Surrogate-model predictions for known or invented materials.

ML-r2SCAN+rVV10 gives MoS2 monolayer on a Pt(110) electrode a unrelaxed work of separation of 1.75 J/m².

ML-r2SCAN+rVV10 predicts that BiOBr monolayer on a Ti(11-20) electrode has a unrelaxed work of separation of 1.77 J/m².

ML-r2SCAN+rVV10 gives PtS2 monolayer on a V(110) electrode a unrelaxed work of separation of 5.02 J/m².

ML-r2SCAN+rVV10 predicts that monolayer α-In2Se3 (tetrahedral In down) on NbN(100) has a unrelaxed work of separation of 1.47 J/m².

ML-r2SCAN+rVV10 gives ZrNCl monolayer on a ZrC(100) electrode a unrelaxed work of separation of 0.52 J/m².

ML-r2SCAN+rVV10 predicts that ZrS2 monolayer on a NbSe2 electrode has a unrelaxed work of separation of 0.25 J/m².

ML-r2SCAN+rVV10 gives ZrSe2 monolayer on a Nb(100) electrode a unrelaxed work of separation of 2.59 J/m².

ML-r2SCAN+rVV10 predicts that PtSe2 monolayer on a CoSi2(111) electrode has a unrelaxed work of separation of 0.71 J/m².

ML-r2SCAN+rVV10 predicts that Bi2Se3 monolayer on a Cu(111) electrode has a unrelaxed work of separation of 1.09 J/m².

ML-r2SCAN+rVV10 gives Sb2Te3 monolayer on a CoSi2(111) electrode a unrelaxed work of separation of 0.66 J/m².

ML-r2SCAN+rVV10 gives Bi2Te3 monolayer on a Cd(10-10) electrode a unrelaxed work of separation of 0.44 J/m².

ML-r2SCAN+rVV10 predicts that monolayer WSi2N4 on RuO2(110) has a unrelaxed work of separation of 0.41 J/m².